Pm-3m KZnF3(100) on Pm-3m BaZrO3(110) was studied in ML-r²SCAN+rVV10 (remark: this method failed a lab check), where its interfacial work of separation equals 1.54 J m-2. Pnma SrHfO3(010) on Pm-3n V3Ge(100) was studied in ML-r²SCAN+rVV10 (remark: this method failed a lab check), where its interfacial work of separation equals 2.58 J m-2. Within ML-r²SCAN+rVV10, P42/n Nb3Si(100) on Pnma Co2Si(100) (remark: this method failed a lab check) is found to have an interfacial work of separation of 5.55 J m-2. Within ML-r²SCAN+rVV10, Rb<sub>2</sub>S<sub>5</sub>(001) [P2<sub>1</sub>2<sub>1</sub>2<sub>1</sub>]/ZrN(100) [Fm-3m] (remark: this method failed a lab check) is found to have an interfacial work of separation of 1.61 J m-2. Within ML-r²SCAN+rVV10, Sn(100) [I4<sub>1</sub>/amd]/GaSb(100) [F-43m] (remark: this method failed a lab check) is found to have an interfacial work of separation of 0.98 J m-2. HfSiO<sub>4</sub>(101) [I4<sub>1</sub>/amd]/Mo(110) [Im-3m] was studied in ML-r²SCAN+rVV10 (remark: this method failed a lab check), where its interfacial work of separation equals 1.89 J m-2. Within ML-r²SCAN+rVV10, ZrB<sub>12</sub>(110) [Fm-3m]/Mg(10-11) [P6<sub>3</sub>/mmc] (remark: this method failed a lab check) is found to have an interfacial work of separation of 2.75 J m-2. Within ML-r²SCAN+rVV10, SrMnO<sub>3</sub>(110) [Pm-3m]/CuGaSe<sub>2</sub>(110) [I-42d] (remark: this method failed a lab check) is found to have an interfacial work of separation of 1.27 J m-2.